Note: every value here is a machine-learned estimate of the named method's result; none was calculated or measured. Some random noise has been added.

Turning to a dopant-vacancy complex of composition AsTeV in diamond-cubic Ge (Fd-3m), the ML-estimated HSE06 total neutral-cluster binding energy amounts to about 4.05 eV.
The value we adopt for the ML-estimated r2SCAN segregation energy (energy change on moving the dopant from inside the semiconductor to its most stable interface site) of the BeCu (relaxed from COD 9008807)/SiGe(001) heterointerface hosting one magnesium atom in place of a host Si atom (remark: an idealized interface) is about -1.8 eV.
ML-estimated HSE06 puts the total binding energy (fully separated minus clustered, neutral charge states throughout) for the vacancy-dopant cluster AlSe2V in Ge at 4.91 eV.
The ML-estimated HSE06 prediction for the E_bind for neutral pair from neutral constituents (positive means attraction) of the Br_O–Ni_Sc complex in cubic scandium sesquioxide (Ia-3) is about 2.6 eV.
When a defect pair of a substitutional aluminum impurity at the silicon site and a substitutional selenium impurity at the germanium site in zinc-blende Si0.5Ge0.5 (ordered alloy structure) is treated with ML-estimated HSE06, the pair binding energy (neutral defects, positive if bound) is 2.2 eV.
For reference, the ML-estimated HSE06 binding energy for neutral defects (positive means attraction) for the tantalum-nickel pair (Ta(Si)–Ni(Ge)) in zinc blende SiGe (No. 216, an ordered alloy) is about 2.2 eV.
